These calculated values have been blurred a little, so none is exact

compound & symmetry & system & method & remark & result \\
\hline
monoclinic HfO2 & - & Sc on Hf's site next to interstitial H & approximate HSE06 & - & energy gain upon Sc_Hf(-1) + H_i(+1) → Sc_Hf–H_i(0) 0.37 eV \\
diamond-cubic Ge & Fd-3m & first-neighbour pair formed by a single Sb atom replacing Ge and F at an interstitial site & approximate HSE06 & - & binding energy of the neutral pair 1.43 eV \\
Hf0.5Zr0.5O2 in hafnia's polar orthorhombic form, with Hf and Zr in alternate (001) planes & - & F on O's site next to Ta on Hf's site & approximate HSE06 & F_O–Ta_Hf(-6) may not be converged; some electrons of F_O–Ta_Hf(-6) may be the host's own; Ta_Hf(-5) may not be converged & binding energy of the -6 complex 0.38 eV \\
monoclinic ZrO2 & P21/c & Ta_Zr-V_Zr pair & approximate HSE06 & the host may rearrange around Ta_Zr–v_Zr(0); the host may rearrange around v_Zr(-1); v_Zr can rearrange into a lower defect & binding energy (positive if they attract) (Ta_Zr(+1) + v_Zr(-1) → Ta_Zr–v_Zr(0)) 0.68 eV \\
2H-MoS2 & - & C atom occupying a S site next to substitutional Se on the S sublattice & approximate HSE06 & C_S–Se_S(-1) has its parts in two layers & fixed-charge binding energy for C_S(-1) + Se_S(0) → C_S–Se_S(-1) -0.01 eV \\
4H-SiC & - & substitutional Si on the C site adjacent to interstitial N & approximate HSE06 & Si_C–N_i(+3) can rearrange into a lower defect; Si_C–N_i can rearrange into a lower defect; N_i can rearrange into a lower defect & fixed-charge binding energy for Si_C(+1) + N_i(+2) → Si_C–N_i(+3) 3.28 eV \\
2H-WSe2 & - & complex of a P atom occupying a Se site and a H interstitial & approximate HSE06 & - & binding energy, neutral complex from neutral partners 2.64 eV \\
zinc-blende GaP & - & Mg_Ga-V_Ga complex & approximate HSE06 & Mg_Ga–v_Ga(0) can rearrange into a lower defect; Mg_Ga–v_Ga can rearrange into a lower defect; v_Ga can rearrange into a lower defect & energy released by the reaction Mg_Ga(-1) + v_Ga(0) + h⁺ → Mg_Ga–v_Ga(0) 0.81 eV \\
α-quartz SiO2 & - & O at an interstitial site and the Zr-on-Si substitution on neighbouring sites & approximate HSE06 & - & pair binding energy (Zr_Si(0) + O_i(+1) + h⁺ → Zr_Si–O_i(+2)) 1.68 eV \\
CuAu-I ordered InGaAs2 & - & S at a site normally held by As immediately neighbouring a single In vacancy, an ordered alloy & approximate HSE06 & v_In can rearrange into a lower defect & binding energy of the pair in charge state -2 0.86 eV \\
rock-salt MgO & - & nearest-neighbour pair of one Ti atom in place of a host Mg atom and the F_O substitutional defect & approximate HSE06 & - & energy lowering upon pairing, F_O(+1) + Ti_Mg(0) + e⁻ → F_O–Ti_Mg(0) 0.11 eV \\
hexagonal GaN & - & F_N-F_i complex & approximate HSE06 & F_i can rearrange into a lower defect & binding energy evaluated at the conduction band's bottom 2.2 eV \\
C-type Y2O3 & - & F_O substitution paired with Si substituting for Y & approximate HSE06 & - & binding energy of the -2 complex 0.97 eV \\
hexagonal La2O3 & - & F_O substitution paired with substitutional Si on the La sublattice & approximate HSE06 & - & binding energy (Fermi level at the host's own trapped hole's level) 0.21 eV \\
quartz-type GeO2 & - & N on the O site next to a H atom at an interstitial site & approximate HSE06 & - & binding energy of the 0 complex 2.35 eV \\
zinc-blende CdTe & - & Cl_Te substitution paired with a vacancy on the Te site & approximate HSE06 & - & binding energy (positive if they attract) (Cl_Te(+1) + v_Te(+2) → Cl_Te–v_Te(+3)) -0.18 eV \\